# Values estimated by a neural network for real and hypothetical materials (not calculations)

| Compound | Functional | Remark | n-type SBH [eV] |
|---|---|---|---|
| MoNi3 on BeTe(001) | ML-r²SCAN with HSE06 band edges | this method failed a lab check | 2.2 |
| Nb4N5 on Si(001), with segregated Ga | ML-r²SCAN with HSE06 band edges | this method failed a lab check | 0.6 |
| YRh5/c-BN(110) contact | ML-r²SCAN with HSE06 band edges | this method failed a lab check | 2.8 |
| V on β-Ga2O3(-201) | ML-r²SCAN with HSE06 band edges | this method failed a lab check | -0.3 |
| Mo5Si3/β-Ga2O3(001) contact | ML-r²SCAN with HSE06 band edges | this method failed a lab check | 0.4 |
| PdPb2/BeTe(110) contact | ML-r²SCAN with HSE06 band edges | this method failed a lab check | 1.8 |
| Cr3Ga on β-Ga2O3(-201) | ML-r²SCAN with HSE06 band edges | this method failed a lab check | 0.4 |
| MoNi4/AlGaAs2(001) contact | ML-r²SCAN with HSE06 band edges | this method failed a lab check | 1.0 |
| YPb3 on AlGaSb2(001) | ML-r²SCAN with HSE06 band edges | this method failed a lab check | 0.2 |
| Mg on AlGaN2(10-10) | ML-r²SCAN with HSE06 band edges | this method failed a lab check | 2.1 |
| Hf3Ge2/6H-SiC(000-1) contact | ML-r²SCAN with HSE06 band edges | this method failed a lab check | 1.0 |
| Nb5Si3/ZnSe(001) contact | ML-r²SCAN with HSE06 band edges | this method failed a lab check | 1.1 |
| WC/ZnSe(001) contact | ML-r²SCAN with HSE06 band edges | this method failed a lab check | 1.2 |
| YGa2 on GaAs(110) | ML-r²SCAN with HSE06 band edges | this method failed a lab check | 0.5 |
| V3B2 on SiGe(110) | ML-r²SCAN with HSE06 band edges | this method failed a lab check | 0.6 |
| TiOs/SiGe(001) contact | ML-r²SCAN with HSE06 band edges | this method failed a lab check | 0.5 |
| Zr5Si3/α-Ga2O3(0001) contact | ML-r²SCAN with HSE06 band edges | this method failed a lab check | 0.0 |
| Nb6C5/GaN(000-1) contact | ML-r²SCAN with HSE06 band edges | this method failed a lab check | 0.9 |
| ScNiGa2/Cd2SeTe(001) contact | ML-r²SCAN with HSE06 band edges | this method failed a lab check | -0.2 |
| Zr2Rh on F-terminated diamond(110) | ML-r²SCAN with HSE06 band edges | this method failed a lab check | 0.8 |
| HfRu/Si(111) contact | ML-r²SCAN with HSE06 band edges | this method failed a lab check | 0.4 |
| PtGe2 on Ge(110) | ML-r²SCAN with HSE06 band edges | this method failed a lab check | 0.7 |
| TaIr3/AlGaN2(0001) contact | ML-r²SCAN with HSE06 band edges | this method failed a lab check | 2.3 |
| Ni3Sn4 on AlN(10-10) | ML-r²SCAN with HSE06 band edges | this method failed a lab check | 2.9 |